ML-DFT-r2SCAN predicts that Ca3EuZr3Sc3Co6Ir2 in C2/c has a bulk modulus K of 73 GPa.